Surrogate-model predictions

Compound & Method & Remark & Work of separation W$_{sep}$ [J/m2] \\
\hline
Cs$_2$S(100)/HfS$_3$(001) junction & ML-estimated r2SCAN+rVV10 & - & 0.4 \\
ZnO(11-20)/NiWO$_4$(120) junction & ML-estimated r2SCAN+rVV10 & - & 1.4 \\
ThP(100)/WB(001) junction & ML-estimated r2SCAN+rVV10 & - & 2.3 \\
Y$_2$BiO$_2$(001)/YB$_2$(11-20) junction & ML-estimated r2SCAN+rVV10 & - & 2.2 \\
K$_2$S(110)/AgBr(100) junction & ML-estimated r2SCAN+rVV10 & - & 0.8 \\
V$_5$Si$_3$(100)/RbCl(100) junction & ML-estimated r2SCAN+rVV10 & this method failed a lab check: work of separation & 0.8 \\
YB$_2$(11-20)/YGe(001) junction & ML-estimated r2SCAN+rVV10 & - & 2.2 \\
P-3m1 Sb2Te(0001) on Pm-3m LaSn3(111) & ML-estimated r2SCAN+rVV10 & - & 0.7 \\
P-6m2 ZrTe(10-11) on C2/c CaAl4O7(100) & ML-estimated r2SCAN+rVV10 & this method failed a lab check: work of separation & 1.1 \\
Pm-3m ZrRh3(100) on I4/mcm TiSb2(101) & ML-estimated r2SCAN+rVV10 & - & 3.9 \\
NbAs(001)/Cu$_2$CdSiTe$_4$(103) junction & ML-estimated r2SCAN+rVV10 & this method failed a lab check: work of separation & 2.5 \\
I-4 Ni3P(110) on Pnnm FeAs2(101) & ML-estimated r2SCAN+rVV10 & this method failed a lab check: work of separation & 2.2 \\
Cr$_3$C$_2$(001)/Cu$_2$ZnSnSe$_4$(100) junction & ML-estimated r2SCAN+rVV10 & this method failed a lab check: work of separation & 2.4 \\
Im-3m Ta(110) on Cmcm ZrTe5(021) & ML-estimated r2SCAN+rVV10 & - & 2.3 \\
Fd-3m ScNi2(100) on P-62m Pt2Ge(10-11) & ML-estimated r2SCAN+rVV10 & - & 4.3 \\
Cr$_5$B$_3$(101)/ZrSe$_3$(001) junction & ML-estimated r2SCAN+rVV10 & this method failed a lab check: work of separation & 2.4 \\